Machine-learning estimates, not calculations

When the C_Si-Mn_i pair in 4H-SiC is calculated with ML-predicted HSE06, the energy gain upon C_Si(0) + Mn_i(+2) → C_Si–Mn_i(+2) is 1.96 eV.